Estimates for ideal, clean interfaces

[ML-r²SCAN+rVV10] Mg(0001)/AgAlSe2(101) interface (remark: this method failed a lab check: work of separation): work of separation = 0.97 J/m²
[ML-r²SCAN+rVV10] P42/mnm SnO2(110) on F-43m LiZnN(110): work of separation = 1.42 J/m²